Estimates, from a fitted model

Columns: ML-estimated band gap E_g [eV]; ML-estimated melting point [K]; ML-estimated static dielectric constant ε_s
Na5AlSn2O6 | 3.15 1067 9.2
KSmTe2 | 2.19 1545 11.9
Rh2Br4O13 | 2.66 513 6.6
KZnDySe3 | 2.51 1409 11.5
Al2SiZnS6 | 3.95 1349 8.6
FeRbS6Se2 | 1.57 667 8.9
TaErMg2O6 | 4.84 2200 17.6
SrGaNO | 3.14 1843 12.8
C2/m Zn5BaS6 | 3.16 1532 11.7
Pnma HgBa2S3 | 2.44 1420 14.9
AgGaSeO | 1.90 1165 12.3
BaIn0.08Ga3.92Se7 | 2.72 1294 12.0
InSr4As5.64I0.36 | 1.00 1553 14.8
Pnma Fe2MoC2S10 | 1.95 843 9.4
In2Ba3N4 | 1.45 1374 26.3
Zn0.85Pd0.15I2 | 2.58 682 6.2
CuKSe2 | 1.18 816 10.8
Pna21 AgZnAsS4 | 2.09 860 10.4
Na2Si0.92Ge0.08O3 | 5.76 1341 6.7
AlCl3O9 | 7.41 444 5.4
TcRb2I6 | 1.34 841 8.2
CuAs2O6 | 2.74 1231 10.2
SnNaSe2 | 1.17 949 22.1
Cd0.7Zn0.3O | 2.61 1583 13.9